Estimates, from a fitted model

Each compound, then its ML-estimated atomic volume [Å³]
Tl3Na5O, 24.5
Ni7Ce6Yb4, 23.6
Cd3As1.2P0.8 (P4_2/nmc, No. 137), 24.4
Zn4N6O19 (P3), 12.06
SbGe3 (Pm-3n, No. 223), 23.5
Zr6Nd3N11, 13.61
Y2CN2O2, 14.00
HfTbGe, 22.5